Machine-learning estimates, not calculations

Q: What does ML-hybrid DFT (HSE06) give for the Al–I complex (Al_Mo–I_S) in 2H-molybdenum disulfide (space group P6₃/mmc, hexagonal)?
A: The binding energy for neutral defects (energy cost of separating the pair) is 2.25 eV.